Estimates for ideal, clean interfaces

ML-predicted r2SCAN+rVV10 gives Pm-3m Ti<sub>3</sub>AlC (111)/Fd-3m LiZn (100) an interfacial work of separation of 2.5 J m⁻². ML-predicted r2SCAN+rVV10 gives Fm-3m Ag (110)/Cmmm Nb<sub>5</sub>B<sub>6</sub> (010) an interfacial work of separation of 2.8 J m⁻². ML-predicted r2SCAN+rVV10 gives Pm-3m PdCu<sub>3</sub> (100)/R-3m PtCoO<sub>2</sub> (0001) an interfacial work of separation of 4.9 J m⁻². ML-predicted r2SCAN+rVV10 predicts that I41/amd YSi2(101) on Cmce FeSi2(010) (remark: this method failed a lab check: work of separation) has an interfacial work of separation of 2.1 J m⁻². ML-predicted r2SCAN+rVV10 predicts that P4<sub>2</sub>/mnm RuO<sub>2</sub> (110)/I4/mmm Ba<sub>2</sub>HfS<sub>4</sub> (001) (remark: this method failed a lab check: work of separation) has an interfacial work of separation of 1 J m⁻². ML-predicted r2SCAN+rVV10 predicts that Fm-3m CoSi<sub>2</sub> (111)/I4/mmm Sr<sub>2</sub>TiO<sub>4</sub> (001) (remark: this method failed a lab check: work of separation) has an interfacial work of separation of 1.1 J m⁻². ML-predicted r2SCAN+rVV10 gives Rh (111) on top of MoO<sub>2</sub> (−101) (remark: this method has passed no lab check, and failed one on pairs that react) an interfacial work of separation of 1.9 J m⁻². ML-predicted r2SCAN+rVV10 gives Fm-3m Co2MnSi(110) on Fm-3m K2SnCl6(110) (remark: this method failed a lab check: work of separation) an interfacial work of separation of 1.1 J m⁻².